This document contains no calculations or measurements, only machine-learned estimates of what each named method would give. Some random noise has been added.

The ML-HSE06 result for the defect-pair binding energy (all species neutral, positive for attraction) of one Cr atom in an interstitial position next to a single Pd interstitial in SiGe, ordered as zinc blende (the real alloy is random) is 1.1 eV.
At the ML-r2SCAN level, the interfacial segregation energy for one P atom in place of a host Ge atom sitting between the YSi film and the Ge(110) surface (remark: an idealized interface) is about -1.24 eV.
The short answer is that the ML-r2SCAN+rVV10 work of separation for Sc(0001) bonded to In2O3(110) (bixbyite structure) with S at a coverage of 0.40 ML in between (remark: this method failed a lab check: a work of adhesion's change between two substrates) is 5.2 J/m².
ML-HSE06 | substitutional Bi on the O site in the first coordination shell of P at a site normally held by Ge in quartz-type GeO2 (remark: all defects neutral) | binding energy | 1.7 eV
Within the ML-HSE06 approximation, the binding energy (cost of moving the two defects far apart, all species neutral) for substitutional Te on the O site in the first coordination shell of a single Fe interstitial in SrTiO3 takes the value 0.0 eV.
ML-r2SCAN puts the dopant segregation energy (best interface site relative to the semiconductor interior, negative if the interface is preferred) for the N_Si substitutional defect at the buried interface of Hf3Ge2-covered Si(001) (remark: an idealized interface) at about -2.14 eV.
Modelling interstitial Pt next to Li at an interstitial site in Si (Fd-3m) with ML-HSE06, one finds that the neutral-state binding energy is 1.1 eV.
In the ML-HSE06 description of the first-neighbour pair formed by the Co_Zn substitutional defect and the In_Zn substitutional defect in zinc-blende ZnSe, the pairing energy (isolated neutral defects minus neutral pair, positive if bound) is 1.23 eV.
We report the ML-HSE06 binding energy (drop in energy from two distant neutral defects to one neutral pair) for an extra C atom between lattice sites immediately neighbouring the Mn interstitial in SrTiO3 (I4/mcm) as 4.1 eV.
At the ML-r2SCAN level, the segregation energy per atom (most stable interface position minus a position inside the semiconductor) for C on a host lattice site sitting between the Hf5Ge3 (Mn5Si3 type) film and the Si(001) surface (remark: an idealized interface) is -1.06 eV.
If ML-r2SCAN+rVV10 is used for Ni(111) in contact with Si3N4(0001) (α-silicon nitride structure) across an interface containing Cl at 0.44 monolayer coverage (remark: this method failed its lab check), the resulting relaxed work of separation (impurity left on the energetically preferred surface) is about 0.4 J/m².
With exchange and correlation described by ML-r2SCAN, the segregation energy for a substitutional Ga atom at the interface that Si(110) forms with Ti3Rh5 (relaxed from COD 1523696) (remark: an idealized interface) is about -0.8 eV.
The entry for an interstitial W atom at the buried interface of Nb3Ge-covered Si(001) (remark: an idealized interface) records the ML-r2SCAN bulk-to-interface segregation energy as -2.9 eV.
In the ML-HSE06 description of Co at an interstitial site directly beside one Sb atom in place of a host F atom in CaF2, the binding energy (neutral pair relative to its separate neutral parts, positive if bound) is 4.32 eV.
ML-r2SCAN+rVV10 relaxed separation work for ZrO2(101) (tetragonal zirconia structure) coated with Co(0001), with an amount of H equivalent to 0.56 ML at the boundary (remark: this method failed a lab check: a work of adhesion's change between two substrates): 0.33 J/m².
The ML-r2SCAN data give the relaxed work of separation (impurity left on the energetically preferred surface) for WO3(010) (monoclinic tungsten trioxide structure) covered first with F impurities at 9.0e14 cm⁻² and then with Pd(111) (remark: not checked against measurements) as 0.3 J/m².
With exchange and correlation described by ML-r2SCAN+rVV10, the relaxed separation work for Au(001) on B-ended NbB2(0001) (aluminium diboride structure) with 10.0 atoms of H per square nanometre where the two meet (remark: this method has passed no lab check, and failed one on pairs that react) is 1.1 J/m².
